Approximate values from a learned model (not simulated directly)

Formula; Symmetry; Case; Method; Ionization energy [eV]
In3Ge3As2P3; P21/c; (10-1) surface; ML-r2SCAN+rVV10; 4.96
MgCaCl₄O₁₂; Amm2, No. 38; (211) surface plane; ML-r2SCAN; 7.59
In₃KO₅; Pnma, No. 62; (100) surface plane; ML-r2SCAN+rVV10; 5.05
Au₂O₇N₂; P4₂/m, No. 84; (100) surface plane; ML-r2SCAN+rVV10; 7.05